Estimates from a network trained on simulations (not simulated directly).

formula  symmetry  case  theory  remark  result
PmZnAsO  P4/nmm  (001) surface  ML-r²SCAN  4f levels left out  ionization potential 4.87 eV
glassy 52.7B₂O₃·36.6MgO·10.7TiO₂  -  -  ML-r2SCAN+rVV10  a learned potential made the glass  Young's modulus (Y) 62 GPa
BiSbSiO6  P312  Sb migration by the interstitial mechanism, charge: 2, path: the easiest  ML-r2SCAN on a learned potential's paths  -  Em 1.33 eV
CaMg₂RhGe  P4/mmm  -  ML-r²SCAN  -  K0 66 GPa
C₂₆H₂₆Br₂O₂P₂  P-1  -  ML-r2SCAN+rVV10  -  electron effective mass 5.1 m₀
ZnMnGeO₄(100) surface  Pnma  -  ML-r²SCAN  -  surface energy 0.87 J/m²
V₃C₇(110) surface  I4/mmm  -  ML-r²SCAN  -  E_ads(H) from r2SCAN -0.31 eV
glassy Pt₁₈Ge₁₅Sb₂₃Te₂₇Se₁₇  -  -  an ML model of a learned potential  -  mass density 5.45 g/cc
ErNbO4  C2/c  -  ML-r²SCAN  without LO-TO splitting  highest Γ-point phonon frequency 804 cm^-1
CaAgF4  I4/mcm  -  ML-r²SCAN  -  εs 7.2
amorphous SiO₂/HfO₂ interface modified by an oxide layer of 75 at.% Mo and 25 at.% Pr on a cation basis  -  -  ML-r²SCAN  a learned potential made the glass; this method failed a lab check; the HfO2 is largely crystalline  change in threshold voltage -0.357 V
MgCdZnO₃(001) surface  P2₁  from the bulk band edges  ML-HSE  -  ionization potential 6.91 eV
CoAu₃Zn₄  P4/mmm  -  ML-r²SCAN  -  rigidity modulus 31.7 GPa
Ba5In2Ge6  R-3m  -  ML-HSE  -  predicted E_gap 0.00 eV
Pt₄CuB₂  P-3m1  -  ML-r²SCAN  -  predicted E_gap 0.00 eV
WGe2 on AlAs(001)  -  -  ML-r²SCAN  -  interfacial energy γ 1.45 J/m²
Fm-3m RbH(100) on C2/c CaGa4O7(110)  -  -  ML-r2SCAN+rVV10 with HSE06 band edges  -  ΔEv (RbH relative to CaGa₄O₇) 1.46 eV
C18H14Te  C2/c  temperature: 300  ML-r2SCAN+rVV10  -  isotopically pure average lattice thermal conductivity at 300 K (r2SCAN, BTE) 1.42 W/m·K
TiZnSnWO₈  P2₁  -  ML-r2SCAN+rVV10  -  E_f -2.38 eV/atom
monoclinic strontium metaniobate  -  chlorine-for-oxygen substitution (ClO)  ML-r2SCAN with HSE06 band edges  further charges may be stable  ε(0/+1) − Ev 4.07 eV
single-layer MoSi₂N₄ contacted by Os (0001)  -  -  ML-r2SCAN+rVV10  -  ideal work of separation (unrelaxed) 0.45 J/m²
glassy Ga₆₅Si₁₇Te₁₈  -  -  an ML model of a learned potential  -  mass density 4.75 g/cc
La₃Al₂VO₉  C2/m  -  ML-HSE  -  predicted E_gap 2.78 eV
BaBi2Ta2O9  I4/mmm  -  ML-r²SCAN  -  r2SCAN-calculated ε_inf 5.58
MnCuPF  P321  -  ML-r2SCAN+rVV10  -  predicted E_gap 0.00 eV
Zr3N  R-3m  (10-14) surface  ML-r²SCAN  -  electron work function 3.55 eV
Zn2Sn2AsP3  C2  Sb on Sn's site, in the growth that favours it most  ML-r2SCAN with HSE06 band edges  further charges may be stable  energy of defect formation with the Fermi level at the gap centre 1.04 eV
ordered LaOI₀.₂₅Cl₀.₇₅  R-3m  -  ML-r2SCAN+rVV10  -  predicted E_gap 3.29 eV
cubic InAs (110) covered by L12-ordered CuAu₃ (100), lattice match 3  -  -  ML-r2SCAN+rVV10 with HSE06 band edges  this method failed a lab check  electron Schottky barrier -0.29 eV
Li₂Hf₆O₁₃  C2/m  -  ML-HSE  -  high-frequency dielectric constant 3.62
Cu₂FeGa  P4/mmm  -  ML-r²SCAN  -  free-carrier plasma frequency 3.85 eV
In₀.₉₃₇₅Ga₀.₀₆₂₅P/Hg₀.₀₆₂₅Cd₀.₉₃₇₅S grown on InP(110)  -  -  ML-HSE06 + spin-orbit coupling  this method failed a lab check  ΔEc (Hg₀.₀₆₂₅Cd₀.₉₃₇₅S relative to In₀.₉₃₇₅Ga₀.₀₆₂₅P) -0.25 eV